Output of a DFT surrogate for known or invented materials

ML-r2SCAN meta-GGA run on MgNi4O5 in P3m1, at 300 K finished: median phonon lifetime (heat-carrying modes) = 23.7 ps
ML-r2SCAN+U run on PuH2CP2O6 in No. 12 finished: volumetric mass density = 4.78 g cm⁻³
ML-r2SCAN+U run on CaMnO(PO4) in No. 15 finished: vibrational free energy at 1000 K = -173 meV/atom
ML-r2SCAN meta-GGA run on Mg8Au2Co in No. 12 finished: interband ε_2 averaged over 800–2500 nm = 48.3